Rough figures, taken from calculations and perturbed at random

Within approximate r²SCAN, B interstitial migration in β-gallium sesquioxide (q = +3) is found to have a [0 1 0] migration barrier of 1.49 eV.

Within approximate HSE06, the O-Sn pair (O_i–Sn_Hf) in monoclinic hafnium(IV) oxide is found to have a pair binding energy ((Sn_Hf–O_i)′′ formed from Sn_Hf^× + O_i′′, > 0 is attractive) of 0.02 eV.

The vacancy-Ca pair (V_Ga–Ca_Ga) in wurtzite gallium mononitride (P63mc, hexagonal) was studied in approximate HSE06 (remark: the host may rearrange around Ca_Ga–v_Ga(0); the host may rearrange around Ca_Ga–v_Ga(-1); Ca_Ga–v_Ga can rearrange into a lower defect), where its acceptor level (0/−1) above Ev equals 2.09 eV.

Within approximate HSE06, Mg on Si's site next to P on Si's site in 4H-SiC (P63mc) is found to have a pair binding energy (Fermi energy at the valence band edge, > 0 is attractive) of -0.23 eV.

Within approximate HSE06, the Se-In pair (Se_Si–In_Si) in diamond cubic elemental silicon (Fd-3m, cubic) is found to have a donor level (+1/0) above Ev of 1.07 eV.